Surrogate-model predictions

HfO2 in Pca21, no. 29, missing hafnium atom paired with the oxygen self-interstitial by surrogate HSE06 hybrid DFT => complex binding energy (energy released on pairing) for (v_Hf–O_i)[6-] formed from v_Hf[4-] + O_i[2-] -0.18 eV
InP, scandium dopant on an indium site paired with oxygen at an interstitial site by ML-estimated HSE06 hybrid DFT => complex binding energy (energy released on pairing) for neutral defects 0.38 eV
m-O2Zr, carbon dopant on a zirconium site paired with carbon at an interstitial site by ML-estimated HSE06 hybrid DFT => complex binding energy (energy released on pairing) for EF = Ev + Eg/2 3.42 eV
GaN, boron dopant on a gallium site paired with a titanium dopant on a gallium site by ML-predicted HSE06 hybrid DFT => complex binding energy (energy released on pairing) for (B_Ga–Ti_Ga)[+] formed from B_Ga[0] + Ti_Ga[+] 0.09 eV
wurtzite ZnO in P63mc, Ga on Zn's site next to Ti on Zn's site by surrogate HSE06 hybrid DFT => complex binding energy (energy released on pairing) for (Ga_Zn–Ti_Zn)[3+] formed from Ga_Zn[+] + Ti_Zn[2+] -0.91 eV
Si, cobalt at an interstitial site paired with cobalt at an interstitial site by estimated HSE06 hybrid DFT => complex binding energy (energy released on pairing) for (Co_i–Co_i)[2+] formed from Co_i[+] + Co_i[+] -0.26 eV
rhombohedral LaAlO3 in R-3c, C on O's site next to Ni on Al's site by estimated HSE06 hybrid DFT => complex binding energy (energy released on pairing) for neutral defects 2.2 eV
β-Ga2O3 in C2/m, Fe on Ga's site next to Sb on Ga's site by ML-predicted HSE06 hybrid DFT => complex binding energy (energy released on pairing) for (Fe_Ga–Sb_Ga)[2+] formed from Fe_Ga[0] + Sb_Ga[2+] 0.05 eV
AsGa, phosphorus dopant on an arsenic site paired with a silicon dopant on a gallium site by ML-HSE06 hybrid DFT => complex binding energy (energy released on pairing) for (P_As–Si_Ga)[+] formed from P_As[0] + Si_Ga[+] -0.04 eV
cubic diamond (C), iron on a lattice site paired with sulfur on a lattice site by ML-predicted HSE06 hybrid DFT => complex binding energy (energy released on pairing) for neutral defects 3.41 eV
GaInO4Zn in P2/m, no. 10, phosphorus dopant on an indium site paired with a missing indium atom, ordered alloy phase by ML-HSE06 hybrid DFT => complex binding energy (energy released on pairing) for neutral defects 4.99 eV
4H-CSi in P63mc, no. 186, silicon on the carbon site paired with copper at an interstitial site by ML-HSE06 hybrid DFT => complex binding energy (energy released on pairing) for (Si_C–Cu_i)[2+] formed from Si_C[+] + Cu_i[+] 0.2 eV
rutile (O2Ti), tungsten dopant on a titanium site paired with the oxygen self-interstitial by estimated HSE06 hybrid DFT => complex binding energy (energy released on pairing) for (W_Ti–O_i)[2+] formed from W_Ti[2+] + O_i[0] -0.02 eV
2H-S2W, beryllium at an interstitial site paired with nitrogen at an interstitial site by ML-estimated HSE06 hybrid DFT => complex binding energy (energy released on pairing) for (Be_i–N_i)[+] formed from Be_i[+] + N_i[0] 2.12 eV
C-type O3Sc2, germanium dopant on a scandium site paired with a nitrogen dopant on an oxygen site by ML-estimated HSE06 hybrid DFT => complex binding energy (energy released on pairing) for (Ge_Sc–N_O)[3+] formed from Ge_Sc[+] + N_O[2+] 0.47 eV
hexagonal La2O3, germanium dopant on a lanthanum site paired with nitrogen at an interstitial site by ML-predicted HSE06 hybrid DFT => complex binding energy (energy released on pairing) for (Ge_La–N_i)[4+] formed from Ge_La[+] + N_i[3+] 1.01 eV
2H-MoS2, niobium dopant on a molybdenum site paired with a tin dopant on a molybdenum site by surrogate HSE06 hybrid DFT => complex binding energy (energy released on pairing) for (Nb_Mo–Sn_Mo)[-] formed from Nb_Mo[-] + Sn_Mo[0] -0.07 eV
β-N4Si3, arsenic dopant on a nitrogen site paired with hydrogen at an interstitial site by ML-HSE06 hybrid DFT => complex binding energy (energy released on pairing) for (As_N–H_i)[-] formed from As_N[0] + H_i[-] 0.48 eV
AlN, selenium dopant on a nitrogen site paired with hydrogen at an interstitial site by ML-estimated HSE06 hybrid DFT => complex binding energy (energy released on pairing) for (Se_N–H_i)[0] formed from Se_N[+] + H_i[-] 0.91 eV
2H-Se2W in P63/mmc, no. 194, calcium dopant on a tungsten site paired with a potassium dopant on a tungsten site by surrogate HSE06 hybrid DFT => complex binding energy (energy released on pairing) for (Ca_W–K_W)[-] formed from Ca_W[-] + K_W[0] 2.03 eV
ordered Hf0.5Zr0.5O2 in Pc, no. 7, calcium dopant on a zirconium site paired with a missing hafnium atom, ordered alloy phase by ML-predicted HSE06 hybrid DFT => complex binding energy (energy released on pairing) for Fermi level at the host's own trapped hole's level 1.41 eV
corundum (Al2O3), chlorine dopant on an oxygen site paired with a lithium dopant on an aluminum site by estimated HSE06 hybrid DFT => complex binding energy (energy released on pairing) for EF = Ev + Eg/2 1.76 eV
rutile GeO2 in P42/mnm, no. 136, magnesium dopant on a germanium site paired with a sulfur dopant on an oxygen site by ML-predicted HSE06 hybrid DFT => complex binding energy (energy released on pairing) for neutral defects 2.18 eV
zinc-blende SiGe in F-43m, Au on Ge's site next to Mn on Si's site, an ordered alloy by ML-estimated HSE06 hybrid DFT => complex binding energy (energy released on pairing) for (Au_Ge–Mn_Si)[-] formed from Au_Ge[-] + Mn_Si[0] 1.08 eV
alpha-quartz SiO2 in P3221, Al on Si's site next to interstitial Fe by ML-predicted HSE06 hybrid DFT => complex binding energy (energy released on pairing) for (Al_Si–Fe_i)[-] formed from Al_Si[-] + Fe_i[0] 0.21 eV
Ge, oxygen on a lattice site paired with tellurium on a lattice site by surrogate HSE06 hybrid DFT => complex binding energy (energy released on pairing) for (O_Ge–Te_Ge)[0] formed from O_Ge[2-] + Te_Ge[2+] 2.25 eV
AlAs, chlorine dopant on an arsenic site paired with a nitrogen dopant on an arsenic site by estimated HSE06 hybrid DFT => complex binding energy (energy released on pairing) for EF = Ev + Eg/2 0.2 eV
ceria (CeO2) in Fm-3m, Cd on Ce's site next to Re on Ce's site by ML-estimated HSE06 hybrid DFT => complex binding energy (energy released on pairing) for (Cd_Ce–Re_Ce)[+] formed from Cd_Ce[2-] + Re_Ce[3+] 1.23 eV
tetragonal OSn, arsenic dopant on a tin site paired with a phosphorus dopant on a tin site by ML-HSE06 hybrid DFT => complex binding energy (energy released on pairing) for (As_Sn–P_Sn)[2+] formed from As_Sn[+] + P_Sn[+] 0.11 eV
O4SiZr in I41/amd, no. 141, titanium dopant on a zirconium site paired with a titanium dopant on a zirconium site by surrogate HSE06 hybrid DFT => complex binding energy (energy released on pairing) for EF = Ev + Eg/2 0.04 eV
hafnon (HfO4Si), boron dopant on a hafnium site paired with a gallium dopant on a hafnium site by ML-estimated HSE06 hybrid DFT => complex binding energy (energy released on pairing) for neutral defects 1.05 eV
bixbyite In2O3, sulfur dopant on an oxygen site paired with nitrogen at an interstitial site by ML-estimated HSE06 hybrid DFT => complex binding energy (energy released on pairing) for neutral defects 0.1 eV